Estimated by a model fitted to DFT

estimated r2SCAN gives diffusing Au interstitials, q = -1 in wurtzite GaN an activation energy for migration of 0.87 eV.